Surrogate-model predictions

- 2H-WSe₂, indium–vacancy defect pair (In_W–V_Se): ML-estimated HSE06 binding energy Eb (positive = bound) for In_W′′ + V_Se× -> (In_W–V_Se)′′ 0.59 eV
- monoclinic HfO2 [P21/c], N on O's site next to Sc on Hf's site: surrogate HSE06 (remark: shallow levels aren't counted) E(+2/+3) - E_VBM 1.5 eV
- baddeleyite (ZrO₂), carbon–manganese defect pair (C_O–Mnᵢ): ML-estimated HSE06 binding energy Eb (positive = bound) for C_O′′ + Mnᵢ× -> (C_O–Mnᵢ)′′ 0.53 eV
- zinc-blende GaAs, indium–tin defect pair (In_Ga–Sn_Ga): ML-HSE06 binding energy Eb (positive = bound) for EF = Ev + Eg/2 -0.02 eV
- A-La₂O₃, lutetium–nitrogen defect pair (Lu_La–N_O): surrogate HSE06 (remark: shallow levels aren't counted) E(+3/+4) - E_VBM 1.72 eV
- ordered ferroelectric Hf₀.₅Zr₀.₅O₂, copper diffusing interstitially, net charge 0: estimated r2SCAN migration barrier 1.02 eV
- zinc-blende CdTe [F4̄3m], fluorine–fluorine defect pair (F_Te–F_Te): ML-HSE06 binding energy Eb (positive = bound) for F_Te′ + F_Te• -> (F_Te–F_Te)× 0.84 eV
- HfSiO4 [I41/amd], Zn on Si's site next to Zr on Hf's site: surrogate HSE06 (remark: shallow levels aren't counted) E(−2/−1) - E_VBM 1.68 eV
- diamond-cubic C, titanium diffusing interstitially, singly positive: ML-r2SCAN migration barrier 1.87 eV
- zinc-blende InP, helium diffusing interstitially, net charge 0: estimated r2SCAN migration barrier 0.8 eV
- ZrSiO₄ [I4₁/amd], iron–silicon defect pair (Fe_Zr–Siᵢ): ML-estimated HSE06 binding energy Eb (positive = bound) for Fe_Zr′′ + Siᵢ•• -> (Fe_Zr–Siᵢ)× 3.69 eV
- α-quartz SiO₂, carbon diffusing interstitially, doubly negative: ML-estimated r2SCAN migration barrier 1.72 eV